# A fitted model's guesses for materials that may not exist

Ga2InZnAs3Te (space group Pmn21, #31) by ML-DFT-HSE06 => predicted energy band gap 1.07 eV
C6H5NS4 (space group P21/c, #14) by ML-DFT-HSE06 => predicted energy band gap 2.79 eV
cesium neptunium titanium oxide (Cs2NpTiO6) (space group C2/m, #12) by ML-DFT-HSE06 => predicted energy band gap 3.66 eV
HgCd3Se3S (space group P-43m, #215) by ML-DFT-HSE06 => predicted energy band gap 1.19 eV
thallium manganese iridium bromide (TlMnIrBr6) (space group P312, #149) by ML-DFT-HSE06 => predicted energy band gap 2.78 eV
Cu2OSe (space group Cmcm, #63) by ML-DFT-HSE06 => predicted energy band gap 0.00 eV
SrMnGe (space group Pmn21) by ML-DFT-HSE06 => predicted energy band gap 0.30 eV
AlScTeO6 (space group Cmmm, #65) by ML-DFT-HSE06 => predicted energy band gap 4.36 eV
BiAuOSe (space group P63/mmc) by ML-GW (G₀W₀@r2SCAN) => predicted energy band gap 0.74 eV
TlVHCl6 (space group P1) by ML-DFT-HSE06 => predicted energy band gap 2.40 eV
scandium tin oxide (Sc2SnO5) (space group C2/m, #12) by ML-DFT-HSE06 => predicted energy band gap 4.96 eV
radium calcium magnesium antimonide (Ra3Ca9Mg8Sb16) (space group P2/m, #10) by ML-DFT-HSE06 => predicted energy band gap 0.16 eV
radium palladium sulfide (RaPd2S4) (space group P21/m, #11) by ML-G0W0 with spin-orbit coupling => predicted energy band gap 1.74 eV
BiGeGaS4 (space group Imma, #74) by ML-DFT-HSE06 => predicted energy band gap 0.51 eV
OsV3ZrNd3B16 (space group Pm, #6) by ML-DFT-HSE06 (remark: 4f levels left out) => predicted energy band gap 0.00 eV
Be4SiC3 (space group R-3m, #166) by ML-G0W0 with spin-orbit coupling => predicted energy band gap 1.88 eV
Ru2Se3S (space group R-3, #148) by ML-DFT-HSE06 => predicted energy band gap 1.12 eV
La-Au-Bi compound La4AuBi3 (space group Pm-3m, #221) by ML-DFT-HSE06 => predicted energy band gap 0.00 eV
lithium potassium zinc selenide (LiKZnSe2) (space group C2/m, #12) by ML-DFT-HSE06 => predicted energy band gap 2.87 eV
zirconium technetium oxide (Zr2TcO6) (space group Pbcn, #60) by ML-DFT-HSE06 => predicted energy band gap 3.30 eV
tin indium aluminum sulfide (Sn2InAlS4) (space group Pc, #7) by ML-G0W0 with spin-orbit coupling => predicted energy band gap 1.76 eV
BeCdGe2P4 (space group I-4, #82) by ML-GW (G₀W₀@r2SCAN) => predicted energy band gap 1.89 eV
C8H6AgN3O2 (space group P21/c, #14) by ML-DFT-HSE06 => predicted energy band gap 3.30 eV
Ag9Rb9O4F28 (space group P3m1, #156) by ML-DFT-HSE06 => predicted energy band gap 1.49 eV